Estimated by a model fitted to DFT

wurtzite GaN, one Cu atom in place of a host Ga atom in the first coordination shell of In occupying one Ga site; estimated HSE06 (remark: shallow levels aren't counted); -1/-2 charge-state transition energy above the VBM: 1.77 eV
Al2O3, interstitially diffusing Fe with charge +1, corundum; surrogate r2SCAN; migration barrier: 2.51 eV
3C-SiC, Cl on C's site next to Cl on C's site; ML-HSE06; binding energy in the neutral charge state: 0.45 eV
bromellite (BeO), Sr_Be substitution paired with an extra, interstitial Na atom; ML-HSE06 (remark: shallow levels aren't counted); position of the -1/-3 level above the VBM: 9.35 eV
zinc-blende GaAs (space group F-43m), one Li atom in place of a host Ga atom adjacent to the Zn-on-Ga substitution; ML-HSE06; pair binding energy for a Fermi level at the conduction band's bottom: -0.62 eV
C (space group Fd-3m), Ba_C-K_i pair; ML-estimated HSE06 (remark: shallow levels aren't counted); +2/+1 charge-state transition energy above the VBM: 0.28 eV
zinc-blende ZnS, P on S's site next to interstitial N; ML-predicted HSE06; equilibrium binding energy at mid-gap: 0.37 eV
anatase TiO2 (space group I41/amd), Hf_Ti-Zn_Ti pair; ML-HSE06; complex binding energy with E_F at the host's own trapped hole's level: 0.12 eV
baddeleyite-type HfO2, substitutional Y on the Hf site immediately neighbouring the Ag_Hf substitutional defect; ML-estimated HSE06; pair binding energy for a Fermi level at mid-gap: -0.48 eV
alpha-quartz SiO2 (space group P3221), interstitial fluorine beside beryllium at a silicon site; ML-HSE06; binding energy (positive if they attract) (Be_Si(-1) + F_i(-1) → Be_Si–F_i(-2)): 0.03 eV
diamond cubic Si, Na_Si-Co_i complex; estimated HSE06 (remark: shallow levels aren't counted); thermodynamic charge transition level (+1/0) from the valence band: 0.27 eV
CuAu-I ordered InGaAs2 (space group P-4m2), nearest-neighbor pair of magnesium on the gallium site and carbon replacing an arsenic atom, an ordered alloy; ML-predicted HSE06; binding energy evaluated at the conduction band's bottom: -0.14 eV